Task: estimate the ML-r2SCAN and r2SCAN+rVV10 result for LiAl(IO3)4 in P-1.
Answer: ε<sub>s</sub> 11

Q: What does ML-DFT-r2SCAN give for amorphous Mo70Ni15Ta10Si5 oxide (remark: a learned potential made the glass)?
A: The static relative permittivity ε<sub>r</sub> is 12.

Task: estimate the ML-DFT-r2SCAN result for BaCr<sub>2</sub>O<sub>8</sub>Rb<sub>2</sub> in Fddd, orthorhombic.
Answer: incompressibility 36 GPa

Q: What does ML-DFT-r2SCAN give for H<sub>5</sub>RhSr(100) surface in Pbcm, orthorhombic (from the bulk band edges)?
A: The ionization potential is 5.2 eV.

Task: estimate the ML-DFT-r2SCAN result for the neutral zinc vacancy (V<sub>Zn</sub>) in Li<sub>2</sub>Mg<sub>3</sub>S<sub>14</sub>Zn<sub>10</sub> in P6<sub>3</sub>, hexagonal (Zn-rich limit).
Answer: defect formation energy 4.3 eV

Task: estimate the ML-DFT-r2SCAN result for Li<sub>6</sub>Zn(110) surface in Cmcm, orthorhombic.
Answer: electron work function 2.9 eV

Task: estimate the ML-r2SCAN+rVV10 result for hexagonal Hf<sub>2</sub>S(0001) on hexagonal BaAg<sub>5</sub>(11-21) (remark: this method failed a lab check).
Answer: work of separation 2.6 J m⁻²

Task: estimate the ML-DFT-r2SCAN result for a dilute Al impurity in alpha-elemental chromium.
Answer: solution energy E<sub>sol</sub> (elemental solute reference) -0.4 eV